ML estimates (not simulated directly).

1. BaCuNiP2 [I-4m2]: ML-DFT-r2SCAN logarithmic derivative of the magnetic moment with respect to volume 2.23
2. Co2NiAl4 [P2/m]: ML-DFT-r2SCAN logarithmic derivative of the magnetic moment with respect to volume 4.16
3. HfCr2B2 [I4/mmm]: ML-DFT-r2SCAN logarithmic derivative of the magnetic moment with respect to volume 8.58
4. MoRh2Si8 [Pbam]: ML-DFT-r2SCAN logarithmic derivative of the magnetic moment with respect to volume 2.59